# Predictions of a model fitted to DFT for materials that may not exist (not calculations)

crystal  symmetry  system  theory  remark  result
V3Se4  C2/m  -  ML-r2SCAN  without LO-TO splitting  highest zone-center phonon 288 cm⁻¹
LaN₄SrTc  P2₁/m  -  ML-HSE06  -  estimated band gap 2.9 eV
amorphous SiO2/HfO2 with an oxide layer of 75% Sr and 25% Nb  -  -  ML-r2SCAN  a learned potential made the glass; this method failed a lab check; the HfO2 is largely crystalline  threshold shift -0.96 V
(010) GaS₃Sr surface  Cmmm  from the bulk band edges  ML-r2SCAN+rVV10  -  ionization energy 5.3 eV
(013) PtSb₂Si surface  P1̄  -  ML-r2SCAN  -  surface energy 0.7 J/m²
(012̄) BaHf₇IrO₁₆ surface  P1  -  ML-r2SCAN  -  surface energy 1.1 J/m²
La2RhNi  Amm2  -  ML-r2SCAN  -  shear modulus 16 GPa
(001) ordered RuSb₁.₅As₀.₅ surface  Pm  -  ML-r2SCAN  -  work function 4.7 eV
AuCa₈Sb₅  I4̄  -  ML-r2SCAN+rVV10  -  electron effective mass 2.5 electron masses
La3Pb on amorphous ZrO2  -  -  ML-r2SCAN  a learned potential made the glass; this method failed a lab check  effective work function 3.5 eV
Nb3In2Ag13O6F22  Pm  -  ML-r2SCAN  -  electronic permittivity 3.7
NiSc₃Si₂Sn₃  R3m  -  ML-r2SCAN  -  estimated band gap 0.0 eV
β-Al₁.₂₅In₀.₅Ga₀.₂₅O₃/β-(AlₓIn₁₋ₓ)₂O₃ (x = 0.75), (001) orientation, at the in-plane lattice constant of β-AlGaO₃  -  -  an ML model of a dielectric-dependent hybrid + SOC  this method failed a lab check  hole barrier from the first layer into the second 0.2 eV
Br₆Cu₂Hf  R3̄  -  ML-r2SCAN+rVV10  -  formation energy -1.0 eV per atom
Dy3SbO7  Cmcm  -  ML-r2SCAN  -  bulk modulus 172 GPa
Ca contact to AlAs(110)  -  -  ML-r2SCAN  -  interface energy -2.3 J/m²
Ge₃P₂Pt  P1  -  ML-r2SCAN  without LO-TO splitting  highest zone-center phonon 408 cm⁻¹
amorphous Si66N25H9 at 2.418 g/cm³  -  -  ML-r2SCAN  a learned potential made the glass  static dielectric constant 13
(010) InS₃ScZn surface  Cmcm  -  ML-r2SCAN+rVV10  -  ionization energy 5.1 eV
(011) FO₃SbZr surface  P1̄  -  ML-r2SCAN+rVV10  -  surface energy 0.6 J/m²
InₓAl₁₋ₓP (x = 0.25)/ZnₓCd₁₋ₓS (x = 0.5625), (001) orientation, at the in-plane lattice constant of AlAs₀.₉₃₇₅Sb₀.₀₆₂₅  -  -  ML-HSE06 + SOC  this method failed a lab check  electron barrier from the first layer into the second -0.2 eV
melt-quenched amorphous Si₂₄.₂B₁₀.₃La₅.₂O₃₇.₄N₂₂.₉  -  -  ML-r2SCAN+rVV10  a learned potential made the glass  Young's modulus 98 GPa
(010) Hg₇LiS₈Se₈YZn₇ surface  Cm  -  ML-r2SCAN+rVV10  -  surface energy 0.5 J/m²
amorphous SiO2/HfO2 with an oxide layer of 50% Mo and 50% Tm  -  -  ML-r2SCAN  a learned potential made the glass; this method failed a lab check; the HfO2 is largely crystalline  threshold shift -0.13 V